Surrogate-model predictions

Compound; Symmetry; System; Method; Remark; Result
monoclinic HfO2; P21/c; Na on Hf's site next to Si on Hf's site; estimated HSE06; shallow levels aren't counted; (-3/-4) level measured from the valence band maximum 5.53 eV
α-Al2O3; -; Al-site K with an adjacent Al vacancy [-5]; ML-estimated r2SCAN; -; diffusion barrier 2.74 eV
β-Ga2O3; -; P_Ga-Si_Ga pair; ML-HSE06; shallow levels aren't counted; energy of the +3/+1 transition above the valence band top 3.35 eV
SiC; -; Si-site Cu with an adjacent Si vacancy, q = -2, 4H; ML-r2SCAN; -; activation energy for migration 3.29 eV
rutile TiO2; -; Sc on Ti's site next to Zn on Ti's site; ML-estimated HSE06; -; binding energy (positive if they attract) (Sc_Ti(+1) + Zn_Ti(0) → Sc_Ti–Zn_Ti(+1)) 0.51 eV
β-Si3N4; -; Fe_i defect next to the N vacancy; ML-HSE06; shallow levels aren't counted; transition level for +3/+2 relative to the VBM 0.04 eV
zinc-blende GaAs; -; nearest-neighbor pair of P substituting for Ga and Cu substituting for Ga; ML-predicted HSE06; -; neutral complex dissociation energy 2.3 eV
ZB InP; -; Ba_In-Fe_In pair; ML-HSE06; shallow levels aren't counted; distance of the 0/-1 level below the conduction band 0.88 eV
wurtzite ZnO; P63mc; first-neighbour pair formed by Na at an interstitial site and substitutional Cu on the Zn site; ML-HSE06; shallow levels aren't counted; location of ε(+1/0) above the valence band edge 1.86 eV
wurtzite BeO; -; hafnium at a beryllium site beside a boron atom occupying a beryllium site; ML-estimated HSE06; shallow levels aren't counted; transition level above valence band (-1/-3) 8 eV
alpha-quartz SiO2; P3221; interstitial C next to interstitial Fe; surrogate HSE06; -; binding energy (positive if they attract) (Fermi level at the valence band's top) -3.15 eV
hexagonal La2O3; P-3m1; I_O-Si_La pair; ML-predicted HSE06; -; E_B (neutral) 1.86 eV
α-Ge; -; interstitial chromium beside a Se_Ge substitution; ML-predicted HSE06; -; binding energy (positive if they attract) (between neutral defects) 0.6 eV
silicon; -; vacancy left by a missing Si atom and the Pd-on-Si substitution side by side; surrogate HSE06; -; binding energy associated with Pd_Si(-1) + v_Si(-1) → Pd_Si–v_Si(-2) 3.11 eV
monoclinic ZrO2; P21/c; complex of a Ta_Zr substitution and interstitial carbon; ML-predicted HSE06; shallow levels aren't counted; E_C − ε(+5/+2) 2.59 eV
C; Fd-3m; Hf migration by the vacancy mechanism, diamond-cubic, on C's site, paired with a vacancy of C, charge 0; ML-estimated HSE06; -; rate-limiting migration barrier 8.23 eV
HfZrO4; Pc; one Ge atom in place of a host Zr atom immediately neighbouring Sc occupying one Zr site, an ordered alloy; ML-estimated HSE06; -; binding energy (positive if they attract) (between neutral defects) 0.33 eV
rhombohedral LaAlO3; -; B on the Al sublattice next to a single Ga atom replacing Al; ML-estimated HSE06; -; defect-pair binding energy for B_Al(+2) + Ga_Al(0) → B_Al–Ga_Al(+2) 0.21 eV
rutile GeO2; -; nearest-neighbor pair of W at a Ge site and Ge on the O site; ML-HSE06; -; stabilization energy of the pair in Ge_O(+2) + W_Ge(+2) → Ge_O–W_Ge(+4) -0.75 eV
3C-GaP; -; Se in place of one P atom beside S substituting for P; ML-predicted HSE06; -; binding energy with pair and constituents neutral -0.23 eV
rock-salt MgO; -; C interstitial, q = -2; estimated r2SCAN; -; migration energy 1.88 eV
cassiterite (SnO2); -; single Mn interstitial directly beside one W atom in place of a host Sn atom; ML-HSE06; -; binding energy (positive if they attract) (W_Sn(+1) + Mn_i(0) → W_Sn–Mn_i(+1)) 0.85 eV
bulk 2H-MoS2; -; In substituting for Mo adjacent to the As_Mo substitutional defect; surrogate HSE06; -; charge-conserving binding energy for As_Mo(-1) + In_Mo(-2) → As_Mo–In_Mo(-3) -0.57 eV
HfSiO4; I41/amd; Cu at a Hf site next to Sb on the Si site; ML-predicted HSE06; shallow levels aren't counted; (0/-1) level measured from the valence band maximum 1.76 eV